Estimated by a model fitted to DFT

HfO2 (Pca21), interstitial H next to interstitial vanadium (V, which isn't a vacancy) by estimated HSE06 -> E_b (positive means attraction) for neutral defects 2.31 eV
β-Ga2O3 (C2/m), As on O's site next to interstitial Mn by surrogate HSE06 -> E_b (positive means attraction) for neutral defects 1.82 eV